Estimated by a model fitted to DFT

## 4H-SiC (space group P63mc), Mn at an interstitial site immediately neighbouring Cr occupying one Si site
ML-predicted HSE06 results
remark: shallow levels aren't counted
+1/0 level relative to the VBM: 1.83 eV

## monoclinic HfO2, nearest-neighbor pair of manganese at a hafnium site and lutetium in place of one hafnium atom
ML-estimated HSE06 results
remark: shallow levels aren't counted
0/-1 level, VBM-referenced: 1.34 eV

## zinc-blende GaAs, Mg on Ga's site next to Ta on Ga's site
ML-HSE06 results
remark: shallow levels aren't counted
thermodynamic charge transition level (+1/0) from the valence band: 0.87 eV

## diamond-cubic Ge (space group Fd-3m), complex of phosphorus in place of one germanium atom and an extra, interstitial manganese atom
ML-estimated HSE06 results
remark: shallow levels aren't counted
ε(+1/0) referenced to the valence band edge: 0.61 eV

## zircon, ZrSiO4, substitutional Zn on the Zr sublattice beside a Te_O substitution
ML-predicted HSE06 results
remark: shallow levels aren't counted
position of the +2/0 level above the VBM: 1.54 eV

## β-Si3N4, Al at a Si site next to Zr in place of one Si atom
ML-HSE06 results
remark: shallow levels aren't counted
transition level above valence band (-1/-2): 5.03 eV

## wurtzite GaN, K interstitial adjacent to the F_i defect
surrogate HSE06 results
remark: shallow levels aren't counted
+2/+1 level, VBM-referenced: 0.27 eV

## monoclinic ZrO2, Ge-on-Zr substitution paired with an interstitial Na atom at nearest-neighbour distance
ML-predicted HSE06 results
remark: shallow levels aren't counted
+1/-1 ionization level above the VBM: 3.56 eV

## quartz (SiO2) (space group P3221), V_Si-Cu_i complex
surrogate HSE06 results
remark: shallow levels aren't counted
E(0/-1) − E_VBM: 3.44 eV

## MgO (space group Fm-3m), Zr_Mg substitution paired with a Be_i interstitial
surrogate HSE06 results
remark: shallow levels aren't counted
+2/+1 ionization level above the VBM: 4.74 eV

## alpha-Al2O3, complex of a C atom occupying an Al site and a Cu_i interstitial
ML-predicted HSE06 results
remark: shallow levels aren't counted
ε(+3/+2) − E_V: 2.11 eV

## diamond, Bi on C's site next to Ge on C's site
ML-estimated HSE06 results
remark: shallow levels aren't counted
+1/0 thermodynamic level (from VBM): 3.21 eV

## HfZrO4 (space group Pc), Ga_Zr-Re_Hf complex, an ordered alloy
ML-estimated HSE06 results
remark: shallow levels aren't counted
energy of the +1/0 transition above the valence band top: 2.9 eV

## h-BN (space group P63/mmc), nearest-neighbour configuration of the F_i defect and the Mg-on-B substitution
estimated HSE06 results
remark: shallow levels aren't counted
ε(+2/+1) above the valence band maximum: 0.09 eV

## wurtzite AlN, Sc occupying one Al site in the first coordination shell of the Ca_Al substitutional defect
surrogate HSE06 results
remark: shallow levels aren't counted
ε(0/-1) above the valence band maximum: 1.08 eV

## HfSiO4 (space group I41/amd), substitutional rhenium on the silicon sublattice next to tungsten in place of one hafnium atom
ML-HSE06 results
remark: shallow levels aren't counted
transition level above valence band (-3/-4): 6.81 eV

## hexagonal La2O3 (space group P-3m1), complex of N on the O site and Sc substituting for La
ML-predicted HSE06 results
remark: shallow levels aren't counted
position of the +5/+4 level above the VBM: 1.28 eV

## cubic In2O3, Cr interstitial and the Sn_In substitutional defect side by side
estimated HSE06 results
remark: shallow levels aren't counted
location of ε(+3/+2) above the valence band edge: 1.8 eV

## zinc-blende InP, complex of an extra, interstitial H atom and a Ni interstitial
surrogate HSE06 results
remark: shallow levels aren't counted
ε(+1/-1) referenced to the valence band edge: 1.23 eV

## wurtzite ZnO, Ta-on-Zn substitution in the first coordination shell of the Cl_O substitutional defect
ML-predicted HSE06 results
remark: shallow levels aren't counted
location of ε(+3/+2) above the valence band edge: 1.64 eV